Compound & Symmetry & Case & Method & Remark & Result \\
\hline
Fe2CaSn & P4/mmm & - & ML-r2SCAN meta-GGA & - & rms Fermi velocity 4.16 ×10⁵ m/s \\
ordered Hf0.5Ti0.5Bi2 & Cc & - & ML-r2SCAN meta-GGA & - & rms Fermi velocity 3.61 ×10⁵ m/s \\
Pt6RhMn & P4/mmm & - & ML-r2SCAN meta-GGA & - & elastic constant (C44) 106.2 GPa \\
Zr3Ge2As & I-4m2 & - & ML-r2SCAN meta-GGA & - & density 6.90 g/cm³ \\
ZnPd2Ru & P4/mmm & - & ML-r2SCAN meta-GGA & - & interband ε2 (1.25 eV) 47.2 \\
Sc5ZnBi3Pd13Au2 & P-6m2 & - & ML-r2SCAN meta-GGA & - & interband ε2 (5 eV) 7.63 \\
Sr2Al2Ag4Pt & Fm-3m & - & ML-r2SCAN meta-GGA & - & interband ε2 (3 eV) 6.46 \\
Fe6Zr2HfGe3 & P1 & - & ML-r2SCAN meta-GGA & - & states at the Fermi level 0.504 per eV per atom \\
AcGeAlH & P3m1 & - & ML-r2SCAN shifted to the HSE06 gap & - & refractive index at 589 nm 4.65 \\
CaCrSe2O8 & P1 & at 300 K & ML-r2SCAN+U & - & lattice thermal conductivity (c) 1.76 W/(m K) \\
Ga2Ca3P4 & C2/c & Fe dopant on a Ga site & ML-HSE06 hybrid DFT & further charges may be stable & transition level below conduction band (0/-1) 1.15 eV \\
Sr2ZnSb2 & Ibam & - & ML-r2SCAN+rVV10 & - & Debye temperature 225 K \\
monoclinic La2Si2O7(001)/TiO2(100) (P4_2/mnm) heterojunction & - & - & ML-r2SCAN+rVV10 with HSE06 band edges & - & conduction offset (film less substrate) 3.15 eV \\
Ba2Sr2Ag3Bi5 & Amm2 & - & ML-r2SCAN+rVV10 & - & states at the Fermi level 0.190 per eV per atom \\
Cu6Mg2YGe3 & C2/m & - & ML-r2SCAN meta-GGA & - & states at Fermi level 0.251 per eV per atom \\
SnRh2Sc & Cmcm & - & ML-r2SCAN meta-GGA & - & interband ε2 (1 eV) 24.4 \\
Ga4BaTe7 & Pmn2_1 & - & ML-r2SCAN shifted to the HSE06 gap & - & onset of direct absorption at 10 per μm 2.36 eV \\
Th3P4 & I-43d & at 300 K & ML-r2SCAN+rVV10 & - & frequency below which heat is carried (50%) 50.4 cm-1 \\
C10H10Cl8N2Sn & P-1 & - & ML-r2SCAN+rVV10 & - & transverse sound speed 1.66 km/s \\
interface between Ir(001) and MoB(110) & - & - & ML-r2SCAN+rVV10 & - & spacing 1.56 Å \\
HfNi5Fe6 & Cmmm & - & ML-r2SCAN meta-GGA & - & rms Fermi velocity 3.75 ×10⁵ m/s \\
AgY2NaS4 & Imma & - & ML-r2SCAN meta-GGA & - & elastic constant (C33) 101 GPa \\
Al12CuMg3 & P4/mmm & - & ML-r2SCAN meta-GGA & - & interband ε2 (5 eV) 1.83 \\
VSnCdO5 & C2/c & - & ML-HSE06 hybrid DFT & - & electronic polarisability 13.0 Å³ per formula unit \\